Neural-network predictions for materials that may not exist

We ran ML-r²SCAN+rVV10 on Sc3C2 (No. 164) and found that its intraband plasma frequency is 2.08 eV.
We ran ML-r²SCAN+rVV10 on Y2MgGa4Ni2O12(130) surface (No. 15) and found that its surface energy γ is 1.59 J/m2.
We ran ML-r²SCAN on amorphous strontium silicon lanthanum oxynitride (Si/(Sr+Si+La) = 0.35, La/(Sr+Si+La) = 0.27, N/(N+O) = 0.29) (remark: a learned potential made the glass) and found that its estimated band gap Eg including band-tail states is 2.67 eV.
We ran ML-r²SCAN+rVV10 on amorphous Si-C (14 at.% C, balance Si, density 2.444 g/cm³) (remark: a learned potential made the glass) and found that its Young's modulus of elasticity is 137 GPa.
We ran ML-r²SCAN+rVV10 on the ruthenium aluminide (110)/hafnium disulfide monolayer contact and found that its Wad (unrelaxed) is 1.61 J/m2.
When BaCu3O4 (No. 223) is calculated with ML-r²SCAN, the K0 is 149 GPa.
We ran ML-r²SCAN+rVV10 on monolayer antimonene on TaN(100) and found that its Wad (unrelaxed) is 2.28 J/m2.
We ran ML-r²SCAN on amorphous silicon phosphorus boron oxynitride (P/(Si+P+B) = 0.34, B/(Si+P+B) = 0.14, N/(N+O) = 0.49) (remark: a learned potential made the glass) and found that its low-frequency dielectric constant is 5.92.